Estimated by a model fitted to DFT

Task: estimate the ML-estimated r2SCAN+rVV10 result for P-3m1 SrMg2Bi2(0001) on P21 Te2O5(100).
Answer: W_sep 2.51 J/m²

Q: What does ML-estimated r2SCAN+rVV10 give for an Al(111) coating on MoC(10−11) (remark: this method has passed no lab check, and failed one on pairs that react)?
A: The W_sep is 3.36 J/m².

Q: What does ML-estimated r2SCAN+rVV10 give for P63/m PrBr3(10-10) with a P63/mmc Ti2GaN(0001) overlayer (remark: this method failed a lab check: work of separation)?
A: The W_sep is 1.09 J/m².

Task: estimate the ML-estimated r2SCAN+rVV10 result for P3121 IrGe4(0001) on Pmmn Ag3Sn(100).
Answer: W_sep 1.86 J/m²

Q: What does ML-estimated r2SCAN+rVV10 give for Pm-3m LaB6(111) with a P-6m2 LiPd(0001) overlayer?
A: The W_sep is 2.16 J/m².

Task: estimate the ML-estimated r2SCAN+rVV10 result for P21/c MoO2(10-1) on P3121 AlPO4(10-10) (remark: this method failed a lab check: work of separation).
Answer: W_sep 1.31 J/m²

Task: estimate the ML-estimated r2SCAN+rVV10 result for I4/mmm Sr3Ti2O7(001) with a Fm-3m CoSi2(111) overlayer (remark: this method failed a lab check: work of separation).
Answer: W_sep 1.08 J/m²

Task: estimate the ML-estimated r2SCAN+rVV10 result for I41/amd TbPO4(110) with an Im-3m Ta(110) overlayer (remark: this method failed a lab check: work of separation).
Answer: W_sep 1.69 J/m²